Rough figures, taken from calculations and perturbed at random

At the approximate HSE06 level, La on Hf's site next to N on O's site in Hf0.5Zr0.5O2 in hafnia's polar orthorhombic form, with Hf and Zr in alternate (001) planes shows a transition level above valence band (0/-2) of 1.99 eV. According to approximate HSE06, substitutional Sc on the Hf sublattice next to a V_O vacancy in polar orthorhombic HfO2 has a position of the +2/+1 level above the VBM of 0.49 eV. According to approximate HSE06, interstitial N beside S substituting for N in α-GaN has a transition level for +1/0 relative to the VBM of 0.65 eV.